These calculated values have been blurred a little, so none is exact

Task: estimate the approximate r2SCAN result for K interstitial [+1] in HfSiO4 (space group I41/amd) (zircon-type).
Answer: long-range migration barrier (along [0 0 1]) 0.13 eV

Q: What does approximate HSE06 give for the Al_Ge-Ga_Ge complex in diamond-cubic Ge (remark: Al_Ge–Ga_Ge(0) may not be converged)?
A: The binding energy for all-neutral constituents is 0.23 eV.

Q: What does approximate HSE06 give for a complex of C replacing a N atom and substitutional O on the N sublattice in beta-Si3N4 (space group P63/m)?
A: The transition level below conduction band (+2/+1) is 5.08 eV.

Task: estimate the approximate r2SCAN result for Au_int(+1) in TiO2 (rutile).
Answer: energy barrier for diffusion (excluding formation) (along [0 0 1]) 0.92 eV

Task: estimate the approximate HSE06 result for Y on the Hf sublattice next to La on the Hf sublattice in HfZrO4 (space group Pc) (an ordered alloy) (remark: the host may rearrange around La_Hf–Y_Hf(+1)).
Answer: thermodynamic +1/0 level above the valence band 0.57 eV

Task: estimate the approximate HSE06 result for a nearest-neighbor pair of a F atom at an interstitial site and a Mg atom occupying a Si site in 4H-SiC.
Answer: 0/-1 ionization level above the VBM 1.66 eV

Q: What does approximate HSE06 give for substitutional Sc on the Al site next to a single Sc atom replacing Al in wurtzite AlN?
A: The binding energy (positive if they attract) (Sc_Al(0) + Sc_Al(0) → Sc_Al–Sc_Al(0)) is -0.08 eV.

Task: estimate the approximate HSE06 result for the first-neighbour pair formed by the La_Al substitutional defect and the F-on-O substitution in alpha-Al2O3 (space group R-3c) (remark: some electrons of F_O–La_Al(-2) may be the host's own).
Answer: binding energy (positive if they attract) (F_O(-1) + La_Al(0) + e⁻ → F_O–La_Al(-2)) 1.97 eV

Q: What does approximate HSE06 give for a nearest-neighbor pair of Zn replacing an In atom and F substituting for O in bixbyite In2O3?
A: The association energy for F_O(+1) + Zn_In(-1) → F_O–Zn_In(0) is 0.65 eV.

Q: What does approximate HSE06 give for a complex of lanthanum in place of one calcium atom and an yttrium atom occupying a calcium site in cubic CaF2?
A: The complex binding energy with E_F at mid-gap is -0.83 eV.

Task: estimate the approximate HSE06 result for a complex of the C monovacancy and the Sn_C substitutional defect at nearest-neighbour separation in diamond.
Answer: thermodynamic charge transition level (+2/+1) from the valence band 0.7 eV

Task: estimate the approximate HSE06 result for Re at a site normally held by W next to the C_S substitutional defect in 2H-WS2 (remark: the donor level of Re_W is probably too deep).
Answer: binding energy (positive if they attract) (C_S(-1) + Re_W(0) → C_S–Re_W(-1)) 1.12 eV

Q: What does approximate HSE06 give for a Ca_La substitution paired with Sr in place of one La atom in rhombohedral LaAlO3?
A: The neutral-state association energy is 0.42 eV.

Task: estimate the approximate HSE06 result for C on O's site next to Lu on Hf's site in monoclinic HfO2.
Answer: pair binding energy for a Fermi level at the conduction band's bottom -0.67 eV

Task: estimate the approximate r2SCAN result for Pd migration by the vacancy mechanism in Co (space group P63/mmc) (hcp, on Co's site, paired with a vacancy of Co).
Answer: activation energy for migration (in all three dimensions) 0.57 eV

Q: What does approximate HSE06 give for the F-on-N substitution paired with Cd on the Ga sublattice at nearest-neighbour distance in wurtzite GaN?
A: The binding energy with the Fermi level at the valence band's top is 0.79 eV.